Calculated results with some random noise added

{"compound": "monoclinic HfO2", "system": "zirconium-on-hafnium substitution adjacent to a carbon-on-oxygen substitution (Zr_{Hf}–C_{O})", "method": "approximate DFT-HSE06", "trap level Et − Ev (3+/4+) [eV]": 2.74}